Crystal; Space group; Method; Universal anisotropy index (5G_V/GR + KV/KR − 6)
ThCo2Ge2; I4/mmm; ML-r²SCAN; 0.13
AsCuZn6; Cmmm; ML-r²SCAN; 1.7
Nb5Ru6Ga; C2/m; ML-r²SCAN; 0.3
DyAg2Ge; Pnma; ML-r²SCAN; 0.3
Fe7Cu2; Fmmm; ML-r²SCAN; 4
Ba3GdBi3B2O12; P212121; ML-r²SCAN; 0.16
Cr4BiAsO; I4mm; ML-r2SCAN+rVV10; 0.8
Ta5C3; P4/mmm; ML-r²SCAN; 0.5
TaNi5Co2; I4/mmm; ML-r²SCAN; 0.9
YLiMgGe2; I-4m2; ML-r²SCAN; 0.4
SrIr4Si3; P4/mmm; ML-r²SCAN; 1.2
BaSrFeIn; F-43m; ML-r²SCAN; 0.7
MnNbS4; P2/m; ML-r2SCAN+rVV10; 6
ZrTiAs2S2; Imm2; ML-r²SCAN; 0.28
Ca2RhZn6; R-3m; ML-r²SCAN; 1.1
Fe2Mo9; P63mc; ML-r²SCAN; 0.14